# Values estimated by a neural network for materials that may not exist

| Crystal | Theory | Remark | Zero-frequency dielectric constant |
|---|---|---|---|
| a-Ge0.69Y0.18Mg0.06Hf0.07O1.85 | ML-r2SCAN meta-GGA | a learned potential made the glass | 10 |
| amorphous Ta66Hf13Mg12Si9 oxide | ML-r2SCAN meta-GGA | a learned potential made the glass | 16 |
| amorphous In64Al20Si16 oxide | ML-r2SCAN meta-GGA | a learned potential made the glass | 13 |
| a-Al0.55Y0.27Zr0.1Ba0.08O1.51 | ML-r2SCAN meta-GGA | a learned potential made the glass | 13 |
| a-Ta0.33B0.27Ti0.2Sr0.2O1.83 | ML-r2SCAN meta-GGA | a learned potential made the glass | 14 |
| amorphous Hf86Ga14 oxynitride with 17% N | ML-r2SCAN meta-GGA | a learned potential made the glass | 20 |
| a-S59Sb41 | ML-r2SCAN meta-GGA | a learned potential made the glass | 20 |
| amorphous Si18Mg82 | ML-r2SCAN meta-GGA | a learned potential made the glass | 14 |
| a-Te0.81Al0.19O1.905 | ML-r2SCAN meta-GGA | a learned potential made the glass | 18 |
| a-W0.67In0.28Zn0.05O2.48 | ML-r2SCAN meta-GGA | a learned potential made the glass | 11 |
| amorphous Ge38Sb19Se23Te20 | ML-r2SCAN meta-GGA | a learned potential made the glass | 29 |
| a-Hf0.38Nb0.36Al0.19Sc0.07O2.05 | ML-r2SCAN meta-GGA | a learned potential made the glass | 18 |